{"formula": "P2_1/c Pd7Se2 (100) on a P6_3/mmc GaSe (0001) substrate", "xc": "ML-r2SCAN+rVV10 with HSE06 band edges", "remark": "this method failed a lab check", "electron barrier [eV]": 0.75}
{"formula": "Pbcn W2C (101) on a Fm-3m CaS (100) substrate", "xc": "ML-r2SCAN+rVV10 with HSE06 band edges", "remark": "this method failed a lab check", "electron barrier [eV]": 0.63}
{"formula": "Fm-3m Au (100) on a P6_3mc CdSe (10-10) substrate", "xc": "ML-r2SCAN+rVV10 with HSE06 band edges", "remark": "this method failed a lab check", "electron barrier [eV]": 0.34}
{"formula": "Fm-3m YB12(110) on P63mc AlN(10-10)", "xc": "ML-r2SCAN+rVV10 with HSE06 band edges", "remark": "this method failed a lab check", "electron barrier [eV]": 2.45}
{"formula": "P4/mmm TiAl (101) on a Fd-3m Gd2Ti2O7 (110) substrate", "xc": "ML-r2SCAN+rVV10 with HSE06 band edges", "remark": "this method failed a lab check; 4f levels left out", "electron barrier [eV]": 0.58}
{"formula": "P6_3/mmc Zn (0001) on a P6_3/mmc WSe2 (0001) substrate", "xc": "ML-r2SCAN+rVV10 with HSE06 band edges", "remark": "this method failed a lab check", "electron barrier [eV]": 0.52}
{"formula": "Fm-3m Co2MnSi(111) on P63/mmc BaAgP(10-10)", "xc": "ML-r2SCAN+rVV10 with HSE06 band edges", "remark": "this method failed a lab check", "electron barrier [eV]": 0.56}
{"formula": "I-42m V3S (110) on an I-42d ZnGeAs2 (110) substrate", "xc": "ML-r2SCAN+rVV10 with HSE06 band edges", "remark": "this method failed a lab check", "electron barrier [eV]": 0.61}
{"formula": "P6_3/mcm Mn5Ge3 (0001) on a Pna2_1 LiB3O5 (100) substrate", "xc": "ML-r2SCAN+rVV10 with HSE06 band edges", "remark": "this method failed a lab check", "electron barrier [eV]": 2.92}
{"formula": "I4/mmm NbGa3 (001) on an I4/mmm Ba2ZrS4 (001) substrate", "xc": "ML-r2SCAN+rVV10 with HSE06 band edges", "remark": "this method failed a lab check", "electron barrier [eV]": -0.73}
{"formula": "Pnnm CuSe2(101) on Pnma Sr3SiO(100)", "xc": "ML-r2SCAN+rVV10 with HSE06 band edges", "remark": "this method failed a lab check", "electron barrier [eV]": 0.84}
{"formula": "P4_2/mnm MoO2 (100) on a P-3m1 PtS2 (0001) substrate", "xc": "ML-r2SCAN+rVV10 with HSE06 band edges", "remark": "this method failed a lab check", "electron barrier [eV]": 1.04}
{"formula": "R-3m PdCoO2 (0001) on a Pnma MgB4 (100) substrate", "xc": "ML-r2SCAN+rVV10 with HSE06 band edges", "remark": "this method failed a lab check", "electron barrier [eV]": 1.06}
{"formula": "Fm-3m TiN (100) on a P2_1/c ZrO2 (11-1) substrate", "xc": "ML-r2SCAN+rVV10 with HSE06 band edges", "remark": "this method failed a lab check", "electron barrier [eV]": 0.83}
{"formula": "Pnma PtSi (100) on a Fm-3m SrSe (100) substrate, coincidence cell 2", "xc": "ML-r2SCAN+rVV10 with HSE06 band edges", "remark": "this method failed a lab check", "electron barrier [eV]": 1.22}
{"formula": "P63/mmc Ti3Al(10-10) on P42/mnm MgF2(100)", "xc": "ML-r2SCAN+rVV10 with HSE06 band edges", "remark": "this method failed a lab check", "electron barrier [eV]": 2.24}
{"formula": "Fm-3m Ni (111) on a Fddd RuGa2 (001) substrate", "xc": "ML-r2SCAN+rVV10 with HSE06 band edges", "remark": "this method failed a lab check", "electron barrier [eV]": 0.80}
{"formula": "Im-3m Fe (110) on a R-3m Al4C3 (0001) substrate", "xc": "ML-r2SCAN+rVV10 with HSE06 band edges", "remark": "this method failed a lab check", "electron barrier [eV]": 0.68}
{"formula": "Pm-3m NdHg (110) on a P3_121 GaAsO4 (0001) substrate, coincidence cell 3", "xc": "ML-r2SCAN+rVV10 with HSE06 band edges", "remark": "this method failed a lab check; 4f levels left out", "electron barrier [eV]": 0.36}
{"formula": "I4_1/amd Mo2N (101) on a P-3m1 Ge2Sb2Te5 (0001) substrate", "xc": "ML-r2SCAN+rVV10 with HSE06 band edges", "remark": "this method failed a lab check", "electron barrier [eV]": 0.09}
{"formula": "Fd-3m PrPt2 (111) on a P6_3/mmc AgCoO2 (10-12) substrate", "xc": "ML-r2SCAN+rVV10 with HSE06 band edges", "remark": "this method failed a lab check; 4f levels left out", "electron barrier [eV]": 1.06}
{"formula": "Im-3m Cs(111) on P63/m LaBr3(10-10)", "xc": "ML-r2SCAN+rVV10 with HSE06 band edges", "remark": "this method failed a lab check", "electron barrier [eV]": 0.53}
{"formula": "R-3 Mo3Te4(10-11) on R-3c InF3(0001)", "xc": "ML-r2SCAN+rVV10 with HSE06 band edges", "remark": "this method failed a lab check", "electron barrier [eV]": 1.25}
{"formula": "Fm-3m Pd (100) on a Cmcm CaPtO3 (010) substrate", "xc": "ML-r2SCAN+rVV10 with HSE06 band edges", "remark": "this method failed a lab check", "electron barrier [eV]": 1.55}
{"formula": "P63/mmc Ru(0001) on Pnma GeS(100)", "xc": "ML-r2SCAN+rVV10 with HSE06 band edges", "remark": "this method failed a lab check", "electron barrier [eV]": 0.55}
{"formula": "C2/m TiO(20-1) on Immm Rb2PtS2(011), fit 2", "xc": "ML-r2SCAN+rVV10 with HSE06 band edges", "remark": "this method failed a lab check", "electron barrier [eV]": 0.41}
{"formula": "I4_1md NbAs (103) on a Pnma SrHfO3 (001) substrate", "xc": "ML-r2SCAN+rVV10 with HSE06 band edges", "remark": "this method failed a lab check", "electron barrier [eV]": 1.92}
{"formula": "P6/mmm TaB2 (10-11) on a P4_2/nmc ZrO2 (101) substrate", "xc": "ML-r2SCAN+rVV10 with HSE06 band edges", "remark": "this method failed a lab check", "electron barrier [eV]": 1.67}
{"formula": "Pm-3m TiRu(100) on C2/m Ga4GeO8(001), fit 2", "xc": "ML-r2SCAN+rVV10 with HSE06 band edges", "remark": "this method failed a lab check", "electron barrier [eV]": 0.36}
{"formula": "Fm-3m Pd (110) on a P4_2/mnm MgSb2O6 (100) substrate", "xc": "ML-r2SCAN+rVV10 with HSE06 band edges", "remark": "this method failed a lab check", "electron barrier [eV]": 0.49}
{"formula": "Cmcm TiSi2(010) on Pna21 CdP2(010), fit 3", "xc": "ML-r2SCAN+rVV10 with HSE06 band edges", "remark": "this method failed a lab check", "electron barrier [eV]": 1.20}
{"formula": "Fd-3m LaRu2(111) on R-3m AgScO2(01-12), fit 2", "xc": "ML-r2SCAN+rVV10 with HSE06 band edges", "remark": "this method failed a lab check", "electron barrier [eV]": 0.89}